compound	functional	remark	density (d) [g cm⁻³]
amorphous Zn30Se70	ML-r²SCAN+rVV10	a learned potential made the glass	4.58